Q: What does ML-r²SCAN+rVV10 give for manganese gallium nitride (Mn$_{3}$Ga$_{3}$N$_{5}$) (space group #6)?
A: The formation energy per atom is -0.56 eV/atom.

Task: estimate the ML-r2SCAN result for Ti$_{5}$Al intermetallic (space group #65).
Answer: formation energy per atom -0.14 eV/atom

Task: estimate the ML-r2SCAN result for zirconium indium antimonide (Zr$_{2}$InSb) (space group #187).
Answer: electron-phonon resistivity at 300 K 35.9 micro-ohm cm

Q: What does ML-r2SCAN give for a neutral zinc vacancy in MnZn$_{14}$Al intermetallic (space group #65) (Zn-rich)?
A: The formation energy E$_{f}$ is 0.09 eV.

Task: estimate the ML-r2SCAN result for amorphous SiO$_{2}$/HfO$_{2}$ with a mixed-oxide dipole layer (75% W, 25% Ra) (remark: a learned potential made the glass; this method failed a lab check; the HfO2 is largely crystalline).
Answer: shift in threshold voltage -0.630 V

Task: estimate the ML-r2SCAN result for Sc$_{6}$In$_{10}$Ge$_{5}$Rh$_{9}$ (space group #71).
Answer: plasma frequency ω$_{p}$ 2.46 eV

Task: estimate the ML-r²SCAN+rVV10 result for Cu$_{2}$Ga$_{2}$S$_{3}$Se (space group #5).
Answer: bulk modulus B$_{0}$ 86 GPa

Task: estimate the ML-r²SCAN+rVV10 result for Ti8B3O4 (space group P4332).
Answer: elastic shear modulus 141 GPa